Compound	Symmetry	Method	Spin-splitting strength α in the conduction band [eV Å]
MoCrRbCsO₇	No. 15	ML-r2SCAN+SOC	0.0000
Sn₃Al₂Rb₈TeS₈	No. 14	ML-r2SCAN+SOC	0.0000
InNaF₄	No. 3	ML-r2SCAN+SOC	0.0591
Rb₃Sb₂P₂O₆F₇	No. 12	ML-r2SCAN+SOC	0.0000
LiScS₂O₈	No. 12	ML-r2SCAN+SOC	0.0000
HfAs₂O₆F₂	No. 164	ML-r2SCAN+SOC	0.0000
CoCuH11C8BrN	P1	ML-r2SCAN+SOC	0.0734
NSrIrH6	C2/m	ML-r2SCAN+SOC	0.0000